{"formula": "film of rhombohedral Ti₈C₅ (0001) on zircon-type GdVO₄ (100)", "xc": "ML-r2SCAN+rVV10 with HSE06 band edges", "remark": "this method failed a lab check; 4f levels left out", "Φ_Bn [eV]": 0.5}
{"formula": "film of cubic ScS (100) on rhombohedral CuAlO₂ (01-12)", "xc": "ML-r2SCAN+rVV10 with HSE06 band edges", "remark": "this method failed a lab check", "Φ_Bn [eV]": 0.8}
{"formula": "film of D022 NbGa₃ (001) on monoclinic Bi₂O₃ (010)", "xc": "ML-r2SCAN+rVV10 with HSE06 band edges", "remark": "this method failed a lab check", "Φ_Bn [eV]": 0.9}
{"formula": "film of monoclinic CuAl (001) on rhombohedral InF₃ (01-12)", "xc": "ML-r2SCAN+rVV10 with HSE06 band edges", "remark": "this method failed a lab check", "Φ_Bn [eV]": 0.4}
{"formula": "film of WC-type MoP (10-11) on monoclinic Cu₂GeS₃ (010)", "xc": "ML-r2SCAN+rVV10 with HSE06 band edges", "remark": "this method failed a lab check", "Φ_Bn [eV]": 0.5}
{"formula": "film of tetragonal ZrH₂ (101) on rhombohedral Al₂O₃ (0001)", "xc": "ML-r2SCAN+rVV10 with HSE06 band edges", "remark": "this method failed a lab check", "Φ_Bn [eV]": 4.3}
{"formula": "film of B2 ErMg (100) on α-ThSiO₄ (110)", "xc": "ML-r2SCAN+rVV10 with HSE06 band edges", "remark": "this method failed a lab check; 4f levels left out", "Φ_Bn [eV]": 1.3}
{"formula": "film of orthorhombic CuTe (001) on trigonal GaPO₄ (10-12), lattice match 3", "xc": "ML-r2SCAN+rVV10 with HSE06 band edges", "remark": "this method failed a lab check", "Φ_Bn [eV]": 2.4}
{"formula": "film of C15 ZrW₂ (110) on tetragonal PbTiO₃ (210)", "xc": "ML-r2SCAN+rVV10 with HSE06 band edges", "remark": "this method failed a lab check", "Φ_Bn [eV]": 0.4}
{"formula": "Fm-3m TaN(100) on R-3m NaHoTe2(10-14)", "xc": "ML-r2SCAN+rVV10 with HSE06 band edges", "remark": "this method failed a lab check; 4f levels left out", "Φ_Bn [eV]": 0.3}
{"formula": "film of fcc Al (110) on orthorhombic BiF₃ (100)", "xc": "ML-r2SCAN+rVV10 with HSE06 band edges", "remark": "this method failed a lab check", "Φ_Bn [eV]": 1.3}
{"formula": "film of cubic Cu₃Au (100) on α-CdP₂ (100)", "xc": "ML-r2SCAN+rVV10 with HSE06 band edges", "remark": "this method failed a lab check", "Φ_Bn [eV]": 1.0}
{"formula": "film of orthorhombic ScSi (111) on monoclinic Cu₂SnS₃ (010)", "xc": "ML-r2SCAN+rVV10 with HSE06 band edges", "remark": "this method failed a lab check", "Φ_Bn [eV]": -0.1}
{"formula": "I41/amd Sn(100) on C2/m GaTe(20-1)", "xc": "ML-r2SCAN+rVV10 with HSE06 band edges", "remark": "this method failed a lab check", "Φ_Bn [eV]": 0.8}
{"formula": "film of fcc Ag (111) on orthorhombic SrBi₂Ta₂O₉ (110)", "xc": "ML-r2SCAN+rVV10 with HSE06 band edges", "remark": "this method failed a lab check", "Φ_Bn [eV]": 0.5}
{"formula": "film of MAX-phase V₂GaC (0001) on orthorhombic Ag₃PS₄ (010)", "xc": "ML-r2SCAN+rVV10 with HSE06 band edges", "remark": "this method failed a lab check", "Φ_Bn [eV]": 1.4}
{"formula": "Fm-3m Au(111) on P3221 CaIr2P2(10-10)", "xc": "ML-r2SCAN+rVV10 with HSE06 band edges", "remark": "this method failed a lab check", "Φ_Bn [eV]": 0.5}
{"formula": "film of tetragonal MnPd (101) on hexagonal TlInS₂ (0001)", "xc": "ML-r2SCAN+rVV10 with HSE06 band edges", "remark": "this method failed a lab check", "Φ_Bn [eV]": 0.0}
{"formula": "film of C15 YNi₂ (100) on tetragonal Bi₂OS₂ (001)", "xc": "ML-r2SCAN+rVV10 with HSE06 band edges", "remark": "this method failed a lab check", "Φ_Bn [eV]": -0.3}
{"formula": "Pbcn FeAl3Si2(001) on Fddd Ag2SeO4(011)", "xc": "ML-r2SCAN+rVV10 with HSE06 band edges", "remark": "this method failed a lab check", "Φ_Bn [eV]": 0.0}
{"formula": "Pm-3m NbIr3(110) on I4/mmm Ba2ZnN2(101)", "xc": "ML-r2SCAN+rVV10 with HSE06 band edges", "remark": "this method failed a lab check", "Φ_Bn [eV]": -0.1}
{"formula": "film of fcc Al (111) on tetragonal Ba₂OTe (001), lattice match 2", "xc": "ML-r2SCAN+rVV10 with HSE06 band edges", "remark": "this method failed a lab check", "Φ_Bn [eV]": 0.8}
{"formula": "film of cubic Co₂MnSi (110) on tetragonal SrMoO₄ (001)", "xc": "ML-r2SCAN+rVV10 with HSE06 band edges", "remark": "this method failed a lab check", "Φ_Bn [eV]": 0.9}
{"formula": "film of tetragonal V₃B₂ (100) on monoclinic Zn₂V₂O₇ (021)", "xc": "ML-r2SCAN+rVV10 with HSE06 band edges", "remark": "this method failed a lab check", "Φ_Bn [eV]": 0.3}
{"formula": "film of monoclinic Ta₂Te₃ (20-1) on rhombohedral NaHoS₂ (0001)", "xc": "ML-r2SCAN+rVV10 with HSE06 band edges", "remark": "this method failed a lab check; 4f levels left out", "Φ_Bn [eV]": 2.8}
{"formula": "film of bcc W (110) on hexagonal AlN (10-10), lattice match 2", "xc": "ML-r2SCAN+rVV10 with HSE06 band edges", "remark": "this method failed a lab check", "Φ_Bn [eV]": 2.7}
{"formula": "film of cubic Co₂MnSi (110) on PbFCl-type BaHCl (101)", "xc": "ML-r2SCAN+rVV10 with HSE06 band edges", "remark": "this method failed a lab check", "Φ_Bn [eV]": 1.6}
{"formula": "film of cubic LaH₂ (111) on hexagonal MoTe₂ (0001)", "xc": "ML-r2SCAN+rVV10 with HSE06 band edges", "remark": "this method failed a lab check", "Φ_Bn [eV]": 0.3}
{"formula": "film of fcc Al (111) on rhombohedral CrI₃ (0001)", "xc": "ML-r2SCAN+rVV10 with HSE06 band edges", "remark": "this method failed a lab check", "Φ_Bn [eV]": 0.5}
{"formula": "film of cubic ZrN (100) on orthorhombic antiperovskite Sr₃SiO (100)", "xc": "ML-r2SCAN+rVV10 with HSE06 band edges", "remark": "this method failed a lab check", "Φ_Bn [eV]": 0.6}
{"formula": "film of cubic Fe (100) on monoclinic AlNbO₄ (001)", "xc": "ML-r2SCAN+rVV10 with HSE06 band edges", "remark": "this method failed a lab check", "Φ_Bn [eV]": 0.7}
{"formula": "film of pyrite-type PdAs₂ (100) on monoclinic ScTaO₄ (110)", "xc": "ML-r2SCAN+rVV10 with HSE06 band edges", "remark": "this method failed a lab check", "Φ_Bn [eV]": 2.2}